Crystal  Space group  Case  Functional  Remark  Formation energy with Fermi level at valence band top (charge +1) [eV]
cubic HfV$_{2}$O$_{7}$ (hafnium pyrovanadate)  Pa$\bar{3}$, cubic  C incorporated on the O sublattice, at the defect's most favorable μ limit  ML-r²SCAN with HSE06 band edges  further charges may be stable  2.69
trigonal Zr$_{2}$KN$_{3}$  P$\bar{3}$m1, trigonal  S incorporated on the N sublattice, at the defect's most favorable μ limit  ML-r²SCAN with HSE06 band edges  further charges may be stable  0.18
Sb2S3  C2/m  interstitial H, in the growth that favours it most  ML-r²SCAN+rVV10 with HSE06 band edges  further charges may be stable  -0.10
orthorhombic CaAlO$_{4}$B  Ccc2, orthorhombic  Be incorporated on the B sublattice, at the defect's most favorable μ limit  ML-r²SCAN with HSE06 band edges  further charges may be stable  1.73
Ba4SrO5  I4/m  Pr on Sr's site, in the growth that favours it most  ML-r²SCAN with HSE06 band edges  further charges may be stable  -3.63
Ga5As3S3  Pmm2  F on S's site, in the growth that favours it most  ML-r²SCAN with HSE06 band edges  further charges may be stable  -0.10
beta-beryllia  -  As incorporated on the O sublattice, at the defect's most favorable μ limit  ML-r²SCAN with HSE06 band edges  further charges may be stable  2.75
SrMg3SiN4  I41/a  C on N's site, in the growth that favours it most  ML-r²SCAN with HSE06 band edges  further charges may be stable  0.78
triclinic SnNaKSi$_{3}$As$_{6}$  P$\bar{1}$, triclinic  Si vacancy defect, at the defect's most favorable μ limit  ML-r²SCAN with HSE06 band edges  further charges may be stable  1.16
tetragonal CuLiO  I4/mmm, tetragonal  N incorporated on the O sublattice, at the defect's most favorable μ limit  ML-r²SCAN with HSE06 band edges  further charges may be stable  3.51
orthorhombic HfTeSe$_{4}$  Cmc2$_{1}$, orthorhombic  P incorporated on the Te sublattice, at the defect's most favorable μ limit  ML-r²SCAN+rVV10 with HSE06 band edges  further charges may be stable  0.94
barium samarium platinum oxide (BaSm2PtO5)  #127  vanadium-for-Pt substitution, under the most favorable growth conditions for the defect  ML-r²SCAN with HSE06 band edges  further charges may be stable  3.14
monoclinic Sn$_{2}$Mg$_{2}$AsP$_{3}$  C2, monoclinic  O incorporated on the As sublattice, at the defect's most favorable μ limit  ML-r²SCAN with HSE06 band edges  further charges may be stable  1.99
Y3ONS2  C2/m  Mo on Y's site, in the growth that favours it most  ML-r²SCAN with HSE06 band edges  further charges may be stable  0.38
tetragonal Be$_{3}$Hg$_{2}$S$_{5}$  I$\bar{4}$m2, tetragonal  H in an interstitial position, at the defect's most favorable μ limit  ML-r²SCAN+rVV10 with HSE06 band edges  further charges may be stable  0.22
tetragonal MgSSi$_{2}$Zn$_{4}$  I$\bar{4}$, tetragonal  S antisite on the Mg site, at the defect's most favorable μ limit  ML-r²SCAN with HSE06 band edges  further charges may be stable  2.27